ML-r2SCAN meta-GGA predicts that Gd4Zn3Cu3O14 in P-43m has a reflectance at a wavelength of 633 nm of 20.9 %.
ML-r2SCAN meta-GGA gives Ba5Ca12Ga8 in C2/m a DOS at the Fermi level (SOC included) of 0.66 per eV per atom.
ML-r2SCAN+rVV10 gives Cs2MnGe3As4 in P-1 a vibrational free energy at 298 K of -47 meV per atom.
ML-r2SCAN+rVV10 predicts that an Al3Sc(111)/Co2Si-type Ni2Si(100) stack (remark: this method failed a lab check) has a contact angle of 3 deg.